Estimated by a model fitted to DFT

| crystal | theory | remark | work of separation per unit area [J/m^2] |
|---|---|---|---|
| cubic Mo3Si(110) deposited on orthorhombic Sr3GeO(010) | ML-predicted r2SCAN+rVV10 | this method failed a lab check: work of separation | 1.84 |
| Chevrel-phase Mo3Te4(11-20) deposited on L10 MnPt(001) | ML-predicted r2SCAN+rVV10 | - | 1.75 |
| Pmmn Cu3Al(001) on Pmc21 AlGaN2(110) [wurtzite (10-10)] | ML-predicted r2SCAN+rVV10 | this method failed a lab check: work of separation | 2.22 |
| cubic TaN(100) deposited on cubic FeRh(110) | ML-predicted r2SCAN+rVV10 | - | 2.51 |
| monoclinic Pt3Si(10-1) deposited on orthorhombic CaTiO3(001) | ML-predicted r2SCAN+rVV10 | this method failed a lab check: work of separation | 1.59 |
| half-Heusler HoAuSn(110) deposited on tetragonal CuGaSe2(110) | ML-predicted r2SCAN+rVV10 | - | 1.31 |
| hexagonal NbN(10-10) deposited on rhombohedral NaYS2(0001) | ML-predicted r2SCAN+rVV10 | this method failed a lab check: work of separation | 0.45 |
| orthorhombic Y3TaO7(010) deposited on c-BN(100) | ML-predicted r2SCAN+rVV10 | - | 2.8 |